Estimated by a model fitted to DFT

## monoclinic HfO2, Sc_Hf substitutional defect as a nearest neighbour of Si on the Hf sublattice
ML-estimated HSE06 results
binding energy associated with Sc_Hf(0) + Si_Hf(+1) → Sc_Hf–Si_Hf(+1): 0.48 eV

## Hf0.5Zr0.5O2 in hafnia's polar orthorhombic form, with Hf and Zr in alternate (001) planes, 1NN complex of Fe at a site normally held by Zr with a single S atom replacing O
ML-estimated HSE06 results
binding energy (positive if they attract) (Fe_Zr(-2) + S_O(0) → Fe_Zr–S_O(-2)): 0.84 eV